Estimates, from a fitted model

Columns: ML-estimated total thermal conductivity [W m⁻¹ K⁻¹]; ML-estimated Debye temperature θ_D [K]
Na3TbCl6: 1.08 230
HfIrSb: 7.5 270
Lu2CO5: 3.12 380
BaGa2PbS6: 0.70 230
Sb3Pb2Br13: 0.352 120
CdFeIn3I2O12: 1.84 320
Zr0.96In0.04O1.926 (Fm-3m): 5.2 560
NdNb3Cd2O11: 1.17 410
Al4Pd3S3: 9.0 300
Y2Fe12As7 (P63/m): 2.52 350
Tl3BiSe3: 0.312 110
Cs2In6Ge7O24: 3.24 390
HoSbSe2O (P4/nmm): 1.58 210
Y0.97Sc0.03VO4 (I4_1/amd): 9.3 480
Sr3Cd2Ni3Ge4: 19.2 270
Mn6OsSb2 (P-62m): 4.39 280
CsCuF3: 1.28 230
GaS3: 3.12 250
TlGaSb2: 3.61 200
Sr3Cu2(BrO2)2: 3.01 310
AgGd(WO4)2: 1.89 290
Sr2SiSe2S2: 1.01 240
Pb3Te3FO12: 1.26 280
LiY0.8Lu0.2F4: 4.51 410